# Values estimated by a neural network for real and hypothetical materials (not calculations)

Crystal, Theory, Remark, Electron Schottky barrier [eV]
ML ZrS3/Cu3Au(111) interface, ML-r²SCAN+rVV10 with HSE06 band edges, this method failed a lab check, 0.1